Neural-network predictions.

ML-r²SCAN+rVV10 run on Sn₃Sb₄ (tin antimonide) in I4̄3d, No. 220, 300 K finished: phonon thermal conductivity of the isotopically pure crystal = 4.2 W m⁻¹ K⁻¹
ML-r²SCAN run on NiPdAs (nickel palladium arsenide) in P6̄2m, No. 189, (101̄1) facet finished: electron work function = 4.77 eV
ML-r²SCAN+rVV10 run on Tl₃Mn₂Zr₂La₃Se₁₂ in P1̄, No. 2 (remark: without LO-TO splitting) finished: top zone-centre optical mode = 237 cm^-1
ML-r²SCAN with HSE06 band edges run on BaHfF6 in Cmme, I on F's site, in the growth that favours it most (remark: further charges may be stable) finished: defect formation energy with E_F halfway between the VBM and CBM = 2.05 eV
ML-r²SCAN+rVV10 run on AuHoSeS in P3m1, No. 156 finished: hole effective mass = 0.61 m_e
ML-r²SCAN+rVV10 run on non-crystalline Ta₀.₄₄Hf₀.₂₉Al₀.₂₇O₂.₀₈ (remark: a learned potential made the glass) finished: energy of formation = -3.26 eV/atom
ML-r²SCAN run on Nb₂AlCoGePt in F4̄3m, No. 216 finished: ε_∞ = 23.6
ML-r²SCAN+U run on Mg₅Mn₂W₃F₂₆ (magnesium manganese tungsten fluoride) in P1̄, No. 2 finished: bulk modulus B_0 = 50.2 GPa
ML-r²SCAN with HSE06 band edges run on TaV₂/AlGaAs₂ (110) (remark: this method failed a lab check) finished: electron injection barrier = 0.77 eV
ML-r²SCAN run on crystalline W3Al on amorphous ZrO2 with 7 O/nm² between them (remark: a learned potential made the glass; this method failed a lab check) finished: eWF = 4.11 eV
ML-r²SCAN run on Zn₂SiO₄(001) slab in Imma, No. 74 finished: surface energy σ = 1.07 J m⁻²
ML-r²SCAN run on Sr₂BaO₃ (strontium barium oxide) in Immm, No. 71 finished: shear modulus μ = 48.0 GPa
ML-r²SCAN run on Bi₂BeO₄ (bismuth beryllium oxide) in P4/ncc, No. 130 finished: bulk modulus B_0 = 69 GPa
ML-r²SCAN run on Ba2Mg4SnGe3 in I41/amd finished: shear modulus μ = 32.4 GPa
ML-HSE06 run on CuLaOS in P4/nmm, No. 129, point defect Zr(La) (remark: further charges may be stable) finished: (1−/0) level relative to the valence band maximum = 2.01 eV
ML-r²SCAN run on H-doped Ta at 600 K finished: intergranular segregation free energy = -0.61 eV
ML-r²SCAN run on Mo₁₂AlGe₃ (molybdenum aluminum germanide) in P6̄2m, No. 189 finished: ΔH_f = -0.09 eV/atom
ML-r²SCAN run on non-crystalline Hf₀.₄₇Ca₀.₃₆Ge₀.₁₇O₁.₆₄ (remark: a learned potential made the glass) finished: ε_s = 14.6
ML-r²SCAN+rVV10 with HSE06 band edges run on cubic ZnS (110)/orthorhombic Sb₂Se₃ (100) heterointerface finished: valence band offset ΔE_v (positive if lower in Sb₂Se₃) = -0.55 eV
ML-r²SCAN run on RhIrGe₄ (rhodium iridium germanide) in C2/c, No. 15, Ge_Rh + Rh_Ge antisite pair, charge: 0 finished: defect formation energy E_form of a closely spaced antisite pair = 1.81 eV
ML-r²SCAN with HSE06's shift run on non-crystalline Hf₀.₈₈Ta₀.₁₂Ox (remark: a learned potential made the glass; this method failed a lab check) finished: predicted Tauc gap = 5.09 eV
ML-HSE06 run on RbSbO(OH)4 in P-1 finished: ε_∞ = 2.50
ML-r²SCAN run on Rb8Th3HfTe12 in C2 finished: predicted E_g = 1.86 eV
ML-r²SCAN on a learned potential's paths run on GaInAs₂ (gallium indium arsenide) in I4̄2d, No. 122, Inᵢ migration, ion charge: 3, path: the easiest finished: E_mig = 0.75 eV
ML-r²SCAN+rVV10 with HSE06 band edges run on trigonal Nd₂O₂S (011̄1)/hexagonal LiO (101̄2) heterointerface, coincidence cell 3 (remark: 4f levels left out) finished: valence band offset ΔE_v (positive if lower in LiO) = 0.83 eV
ML-r²SCAN run on MnGaSi in Fdd2, temperature: 300 finished: isotropic average of the lattice thermal conductivity tensor at 300 K without isotopic disorder (phonon Boltzmann equation, r2SCAN meta-GGA) = 8.9 W m⁻¹ K⁻¹
ML-HSE06 run on K₂Sr₃O₄ (potassium strontium oxide) in R3̄m, No. 166 finished: predicted E_g = 4.11 eV
ML-r²SCAN with HSE06 band edges run on NiGaF₅ (nickel gallium fluoride) in C222₁, No. 20, point defect Fᵢ (remark: further charges may be stable) finished: (1−/0) level relative to the valence band maximum = 2.55 eV
ML-r²SCAN run on ScNi₂/ZnTe (110) finished: interfacial energy per unit area (γ_int) = 0.37 J m⁻²
ML-r²SCAN run on VSi₄Ag₄Sb₃O₂₀ in Pnna, No. 52 (remark: without LO-TO splitting) finished: top zone-centre optical mode = 1085 cm^-1
ML-RPBE run on YPt₃Mg₉ intermetallic in C2/m, No. 12, (001) facet finished: CH₃ adsorption energy (RPBE) = 0.55 eV
ML-r²SCAN+rVV10 with HSE06 band edges run on Re (0001)/rock salt-structured NaCl (110) stack finished: electron injection barrier = 2.49 eV